Compound & Functional & Remark & Result \\
\hline
junction between GaSb$_{0.25}$As$_{0.75}$ and Sn, coherently strained to (110)-oriented Ge & ML-HSE06+SOC & this method failed a lab check & conduction band offset (Sn relative to GaAs$_{0.75}$Sb$_{0.25}$) -0.3 eV \\
junction between MgSe and InP$_{0.3125}$As$_{0.6875}$, coherently strained to (001)-oriented AlSb & ML-HSE06+SOC & this method failed a lab check & conduction band offset (InAs$_{0.6875}$P$_{0.3125}$ relative to MgSe) -1.2 eV \\
junction between Zn$_{0.375}$Cd$_{0.375}$Mg$_{0.25}$Se and Hg$_{0.125}$Cd$_{0.3125}$Mg$_{0.5625}$Se, coherently strained to (001)-oriented Zn$_{0.75}$Cd$_{0.25}$Se & ML-HSE06+SOC & this method failed a lab check & conduction band offset (Hg$_{0.125}$Cd$_{0.3125}$Mg$_{0.5625}$Se relative to Zn$_{0.375}$Cd$_{0.375}$Mg$_{0.25}$Se) -0.1 eV \\
junction between In$_{0.8125}$Ga$_{0.1875}$As$_{0.875}$P$_{0.125}$ and InP$_{0.5625}$As$_{0.4375}$, coherently strained to (110)-oriented GaAs$_{0.5625}$Sb$_{0.4375}$ & ML-HSE06+SOC & this method failed a lab check & conduction band offset (InAs$_{0.4375}$P$_{0.5625}$ relative to In$_{0.8125}$Ga$_{0.1875}$As$_{0.875}$P$_{0.125}$) 0.2 eV \\
In0.25Ga0.75As0.625Sb0.375/In0.25Al0.75As on GaAs(001) & ML-HSE06+SOC & this method failed a lab check & conduction band offset (In$_{0.25}$Al$_{0.75}$As relative to In$_{0.25}$Ga$_{0.75}$As$_{0.625}$Sb$_{0.375}$) 0.2 eV \\
In0.375Ga0.625As/Al0.375Ga0.625Sb on GaSb(001) & ML-HSE06+SOC & this method failed a lab check & conduction band offset (Al$_{0.375}$Ga$_{0.625}$Sb relative to In$_{0.375}$Ga$_{0.625}$As) 1.2 eV \\
In0.6875Al0.3125As/In0.25Al0.75As0.25Sb0.75 on InP(110) & ML-HSE06+SOC & this method failed a lab check & conduction band offset (In$_{0.25}$Al$_{0.75}$As$_{0.25}$Sb$_{0.75}$ relative to In$_{0.6875}$Al$_{0.3125}$As) 0.5 eV \\
junction between AlAs and Al$_{0.125}$Ga$_{0.875}$As$_{0.9375}$P$_{0.0625}$, coherently strained to (001)-oriented GaAs & ML-HSE06+SOC & this method failed a lab check & conduction band offset (Al$_{0.125}$Ga$_{0.875}$As$_{0.9375}$P$_{0.0625}$ relative to AlAs) 0.0 eV \\
junction between Al$_{0.0625}$Ga$_{0.9375}$As$_{0.5625}$Sb$_{0.4375}$ and Cd$_{0.75}$Zn$_{0.25}$Se, coherently strained to (001)-oriented In$_{0.4375}$Ga$_{0.5625}$P & ML-HSE06+SOC & this method failed a lab check & conduction band offset (Zn$_{0.25}$Cd$_{0.75}$Se relative to Al$_{0.0625}$Ga$_{0.9375}$As$_{0.5625}$Sb$_{0.4375}$) -0.7 eV \\
junction between In$_{0.125}$Al$_{0.625}$Ga$_{0.25}$N and Ga$_{0.0625}$Al$_{0.9375}$N, coherently strained to (0001)-oriented AlN & ML-HSE06+SOC & this method failed a lab check & conduction band offset (Al$_{0.9375}$Ga$_{0.0625}$N relative to In$_{0.125}$Al$_{0.625}$Ga$_{0.25}$N) 1.1 eV \\
junction between Ga$_{0.9375}$Al$_{0.0625}$As and GaSb$_{0.25}$As$_{0.75}$, coherently strained to (110)-oriented Ge & ML-HSE06+SOC & this method failed a lab check & conduction band offset (GaAs$_{0.75}$Sb$_{0.25}$ relative to Al$_{0.0625}$Ga$_{0.9375}$As) 0.0 eV \\
junction between Ga$_{0.3125}$In$_{0.6875}$As and In$_{0.4375}$Al$_{0.5625}$As$_{0.5625}$Sb$_{0.4375}$, coherently strained to (110)-oriented Al$_{0.375}$Ga$_{0.625}$Sb & ML-HSE06+SOC & this method failed a lab check & conduction band offset (In$_{0.4375}$Al$_{0.5625}$As$_{0.5625}$Sb$_{0.4375}$ relative to In$_{0.6875}$Ga$_{0.3125}$As) 1.0 eV \\